Approximate values: calculated results with some random noise added.

Approximate HSE puts the metastable double acceptor level (-1/-2) below Ec for Al on Ti's site next to Na on Sr's site in tetragonal SrTiO3 (I4/mcm) (remark: sensitive to the host's soft mode; the perfect host can distort, which the reference lacks) at 3.23 eV.
Density functional theory with approximate HSE puts the metastable transition level (+8/+7) below Ec for the C–vacancy complex (CO–VO) in alpha-alumina (remark: the host may rearrange around C_O–v_O(+8); C_O–v_O(+8) may not be converged) at about 6.56 eV.
The approximate HSE metastable double donor level (+2/+1) below Ec for the Ta–H complex (Ta(Hf)–H(i)) in orthorhombic hafnium oxide (Pca21, No. 29) is 1.99 eV.
Based on approximate HSE, the metastable transition level (+6/+5) below Ec for C on O's site next to interstitial Cu in alpha-Al2O3 (R-3c) (remark: C_O–Cu_i(+5) can rearrange into a lower defect; C_O–Cu_i(+5) may not be converged; the host may rearrange around C_O–Cu_i(+5); a level of C_O–Cu_i may be missing) is estimated at about 7.62 eV.
At the approximate HSE level, the metastable double donor level (+2/+1) below Ec for an indium–oxygen divacancy (VIn–VO) in monoclinic IGZO (P2/m, No. 10, ordered alloy) (remark: the host may rearrange around v_In–v_O(+2); a lower state of v_In–v_O(+2) may be missing) is 2.88 eV.
Method: approximate HSE; property: metastable acceptor level (0/-1) below Ec; structure: the S–Sn complex (SO–SnHf) in monoclinic hafnium oxide (P21/c, No. 14) (remark: a level of S_O–Sn_Hf may be missing); value: about 0.76 eV.
Going by approximate HSE, the metastable donor level (+1/0) below Ec for the O–Te complex (OP–TeP) in zinc-blende gallium phosphide (remark: the host may rearrange around O_P–Te_P(0)) should be 1.3 eV.
In approximate HSE, the metastable donor level (+1/0) below Ec associated with the C–F complex (CO–FO) in monoclinic zirconia is about 2.65 eV.
According to approximate HSE, the metastable transition level (+4/+3) below Ec for C on O's site next to Ti on Ga's site in beta-Ga2O3 (C2/m) equals 2.7 eV.
Our approximate HSE estimate of the metastable acceptor level (0/-1) below Ec for the Ge–O complex (Ge(Al)–O(i)) in α-alumina is about 4.52 eV.
The table lists the approximate HSE metastable transition level (+5/+4) below Ec for the N–H complex (N(O)–H(i)) in monoclinic hafnium oxide (remark: the host may rearrange around N_O–H_i(+5); N_O–H_i(+5) may not be converged) as 4.68 eV.
With exchange and correlation described by approximate HSE, the metastable acceptor level (0/-1) below Ec for the Mg–Si complex (MgAl–SiAl) in corundum (alumina) is 0.5 eV.
In the case of Cl on Te's site next to Cl on Te's site in ZnTe (F-43m), the metastable double donor level (+2/+1) below Ec from approximate HSE is about 0.89 eV.
When the S–S complex (SO–SO) in wurtzite zinc oxide (P63mc, No. 186) is treated with approximate HSE, the metastable donor level (+1/0) below Ec is about 1.74 eV.
The approximate HSE prediction for the metastable triple acceptor level (-2/-3) below Ec of F on O's site next to Ge on La's site in hexagonal La2O3 (P-3m1) (remark: the host may rearrange around F_O–Ge_La(-2)) is about 0.5 eV.
For a system consisting of N on O's site next to Sn on In's site in bixbyite In2O3 (Ia-3) (remark: the host may rearrange around N_O–Sn_In(+3)), the approximate HSE metastable transition level (+4/+3) below Ec is 1.83 eV.
Here the metastable transition level (-3/-4) below Ec for the Ge–vacancy complex (GeZr–VZr) in monoclinic zirconia (remark: Ge_Zr–v_Zr(-4) may not be converged) is given by approximate HSE as 3.3 eV.
